# Properties predicted by machine learning for possibly hypothetical materials

With ML-HSE06, we obtain for the point defect Se_Cd in orthorhombic ordered Cd0.5Mg0.5Se (Pna21) (remark: further charges may be stable) a donor level (+/0) above Ev of 0.71 eV.

With ML-HSE06, we obtain for the point defect As_Ge in monoclinic ordered Ge0.4375Si0.5625 (Pm) (remark: further charges may be stable) a donor level (+/0) above Ev of 0.96 eV.

Calculations on the point defect Gd_Zn in cubic Zn2PF (Fd-3m) with ML-HSE06 (remark: further charges may be stable; 4f levels left out) yield a donor level (+/0) above Ev of 1.91 eV.

Calculations on the point defect Y_Ca in orthorhombic LaCa3P2N (Immm) with ML-r2SCAN with HSE06 band edges (remark: further charges may be stable) yield a donor level (+/0) above Ev of 1.16 eV.